# Neural-network predictions for real and hypothetical materials (not simulated directly)

[ML-r2SCAN meta-GGA] AlPO4·H2O (space group P-1, no. 2): optical permittivity ε_opt = 2.56
[ML-r2SCAN meta-GGA] P8Pt3PbO24 (space group Pmna, no. 53): conduction-band effective mass = 8.8 m_e